Crystal & Symmetry & Case & Theory & Remark & Result \\
\hline
Fe3Hf on amorphous SiO2 & - & - & ML-r2SCAN & a learned potential made the glass & unrelaxed work of separation 2.32 J m⁻² \\
amorphous zirconium lanthanum hafnium oxide (Zr$_{0.44}$La$_{0.33}$Hf$_{0.23}$O$_{1.835}$) & - & - & ML-r2SCAN+rVV10 & a learned potential made the glass & gravimetric density 6.61 g cm⁻³ \\
GeTi$_2$O$_6$ & Pbcn & neutral Ge vacancy, Ge-rich & ML-r2SCAN & - & energy of formation 9.93 eV \\
NaZn2GaO4 & Pmn21 & (120) surface & ML-r2SCAN & - & VBM depth below vacuum 5.53 eV \\